Rough figures, taken from calculations and perturbed at random

According to approximate HSE06, Ge on Ga's site next to interstitial N in wurtzite GaN has a neutral-state association energy of 1.95 eV. According to approximate HSE06, Al on the Hf sublattice adjacent to the O vacancy in HfZrO4 (Pc) (an ordered alloy) has a binding energy (positive if they attract) (Al_Hf(0) + v_O(+2) → Al_Hf–v_O(+2)) of 0.66 eV. According to approximate HSE06, magnesium in place of one aluminum atom next to a vacant aluminum site in theta-Al2O3 (C2/m) (remark: Mg_Al–v_Al(+2) can rearrange into a lower defect; the host may rearrange around Mg_Al–v_Al(+2); the host may rearrange around Mg_Al–v_Al(+1); Mg_Al–v_Al can rearrange into a lower defect) has a +2/+1 level relative to the VBM of 0.55 eV. At the approximate HSE06 level, the nearest-neighbour pair of a single Zn atom replacing Ga and an extra Li atom between lattice sites in β-Ga2O3 shows a complex binding energy, Zn_Ga(-1) + Li_i(+1) → Zn_Ga–Li_i(0) of 0.81 eV. At the approximate HSE06 level, the V_O-H_i complex in tetragonal SrTiO3 (remark: sensitive to the host's soft mode; the perfect host can distort, which the reference lacks; the atom fills the vacancy) shows a reaction energy gain for v_O(+2) + H_i(+1) + 2 e⁻ → v_O–H_i(+1) of 2 eV. At the approximate HSE06 level, a vacancy on the O sublattice and Lu substituting for Hf side by side in m-HfO2 shows a neutral binding energy of 3.7 eV. According to approximate r2SCAN, migration of interstitial Hf in ZrO2 (P21/c) (monoclinic, charge +4) has a migration energy (along [1 0 0]) of 2.18 eV. According to approximate HSE06, interstitial F in bixbyite In2O3 (Ia-3) (remark: F_i(+1) can rearrange into a lower defect; F_i can rearrange into a lower defect) has a transition level above valence band (+1/0) of -0.03 eV. At the approximate r2SCAN level, O interstitial, q = 0 in SiGe, ordered as zinc blende (the real alloy is random) (remark: The final single points moved r2SCAN's barrier by -0.16 eV, so it depends on the k-points, or on which electronic state a run finds) shows a migration enthalpy (in all three dimensions) of 1.83 eV. According to approximate HSE06, Ni_int with charge +2 in bixbyite Y2O3 (unpaired electrons: 2) has a diffusion barrier (in all three dimensions) of 1.12 eV. At the approximate HSE06 level, a Ge_Si substitution paired with a H_i interstitial in β-Si3N4 shows a ε(+1/-1) − E_V of 3.14 eV. According to approximate HSE06, the +2 state of interstitially diffusing Hf in bulk 2H-WSe2 (unpaired electrons: 2) (remark: r2SCAN's barrier changed by -0.15 eV from the smaller supercell to the larger, so it may not be converged in the cell's size) has an activation energy for migration (within the (0 0 1) plane) of 0.82 eV. According to approximate HSE06, substitutional B on the Si sublattice next to a Si vacancy in 3C-SiC (remark: B_Si–v_Si(0) can rearrange into a lower defect; B_Si–v_Si can rearrange into a lower defect; v_Si can rearrange into a lower defect) has a binding energy (positive if they attract) (between neutral defects) of 0.82 eV. At the approximate HSE06 level, Fe_int in charge state 0 in Si2N2O (orthorhombic, unpaired electrons: 2) shows a migration energy (along [0 0 1]) of 0.68 eV. According to approximate HSE06, the Hf_Al-V_La complex in rhombohedral LaAlO3 (R-3c) (remark: the host may rearrange around Hf_Al–v_La(+2); a lower state of Hf_Al–v_La(+2) may be missing) has an energy gain upon Hf_Al(+1) + v_La(+1) → Hf_Al–v_La(+2) of 0.82 eV. At the approximate HSE06 level, the O_C-O_C complex in C (Fd-3m) shows a fixed-charge binding energy (q = +2) of 4.34 eV. At the approximate r2SCAN level, the +4 state of the interstitial Zr atom in BN (zinc-blende) (remark: In r2SCAN a form with the displaced host atom further from the guest, or the host further rearranged, lies up to 0.6 eV below the lowest compact form) shows a diffusion barrier (in all three dimensions) of 3.97 eV. According to approximate HSE06, P in place of one S atom next to Ti replacing a Mo atom in bulk 2H-MoS2 has an equilibrium binding energy at the valence band's top of -0.1 eV. According to approximate HSE06, carbon replacing a silicon atom paired with a potassium interstitial in α-quartz SiO2 (remark: the host may rearrange around C_Si–K_i(-1)) has a transition level above valence band (0/-1) of 5.6 eV. According to approximate HSE06, S on N's site next to a vacancy of N in wurtzite AlN has a +2/+1 ionization level above the VBM of 3.61 eV. According to approximate HSE06, the +1 state of Li atom at an interstitial site in GaP (F-43m) (zinc-blende) has a hopping barrier for long-range diffusion (in all three dimensions) of 0.27 eV. According to approximate HSE06, the Si_Ge-V_O complex in alpha-quartz GeO2 has a binding energy of the neutral pair of -1.2 eV. At the approximate HSE06 level, Al on Zn's site next to Sn on Zn's site in wurtzite ZnO shows a (+3/+1) level measured from the valence band maximum of 2.51 eV. According to approximate HSE06, N on Si's site next to interstitial Ni in diamond cubic Si (Fd-3m) (remark: the host may rearrange around N_Si–Ni_i(0)) has a complex binding energy for total charge 0 of 1.02 eV.